A fitted model's guesses for materials that may not exist (not calculations).

With ML-DFT (r2SCAN), we obtain for Sr3AmNiO6 [P212121] a bulk modulus of 106 GPa. Calculations on Pca2₁ CoAsS(010) deposited on Fm-3m BaTe(100), fit 2 with ML-r²SCAN+rVV10 with HSE06 band edges yield a barrier height for holes going from CoAsS to BaTe of -0.37 eV. Calculations on the Pm-3m SrZrO₃(110)/Cc Cu₂GeS₃(010) interface with ML-r²SCAN+rVV10 (remark: this method failed a lab check) yield a work of separation of 1.29 J m-2. With ML-r²SCAN+rVV10, we obtain for P-3m1 Sc2C(0001) on Pmn21 Cu2MgSiSe4(110) (remark: this method failed a lab check) a work of separation of 2.05 J m-2. With ML-r²SCAN+U, we obtain for Sr₄NiV₃O₁₂ [Cmmm, orthorhombic] (remark: without LO-TO splitting) a highest phonon wavenumber at q = 0 (without LO–TO splitting) of 825 1/cm. Calculations on a substitutional N impurity at the O site in Sr₃Al₃In₇O₁₈ [P-42m, tetragonal] with ML-r²SCAN with HSE06 band edges (remark: further charges may be stable) yield a transition level ε(+/0) measured from the VBM of 0.72 eV. Calculations on Lu4Sn3 [I-43d] with ML-hybrid DFT (HSE06) yield a predicted band gap E_g of 0.00 eV. With ML-DFT (r2SCAN), we obtain for an isolated Sr solute atom in body-centered tetragonal indium a solution energy E_sol (elemental solute reference) of -1.43 eV. Calculations on the (100) facet of Na₂ZnZrO₄ [Pc, monoclinic] with ML-DFT (r2SCAN) yield a surface energy per unit area of 0.72 J m-2. Calculations on the (211) facet of CsSc₃Te₃ [Pm-3n, cubic] with ML-r²SCAN+rVV10 yield a surface energy per unit area of 0.47 J m-2. Calculations on a Fm-3m VH₂(111)/P2/c MgWO₄(010) Schottky contact with ML-r²SCAN+rVV10 with HSE06 band edges (remark: this method failed a lab check) yield an E_c − E_F at the interface of 0.70 eV. With ML-r²SCAN with HSE06 band edges, we obtain for ZrGa₂ on an AlGaN₂(000-1) substrate (remark: this method failed a lab check) an E_c − E_F at the interface of 1.74 eV. With ML-DFT (r2SCAN), we obtain for a neutral S vacancy defect in Li₁₂Hf₂SiPb₄S₁₀ [Fddd, orthorhombic] (S-rich) an E_f of 4.40 eV. With ML-r²SCAN+rVV10, we obtain for non-crystalline AlLaOx (Al:La = 96:4) (remark: a learned potential made the glass) a formation energy E_f of -3.26 eV/atom. Calculations on the interface of Ga₀.₇₅Al₀.₂₅N with In₀.₁₂₅Al₀.₃₇₅Ga₀.₅N grown on GaN(0001) with ML-HSE06 + SOC (remark: this method failed a lab check) yield a barrier height for electrons going from Al₀.₂₅Ga₀.₇₅N to In₀.₁₂₅Al₀.₃₇₅Ga₀.₅N of -0.24 eV. With ML-DFT (r2SCAN), we obtain for a neutral C vacancy in Y4C7 [P21/c] (C-rich) an E_f of 0.93 eV.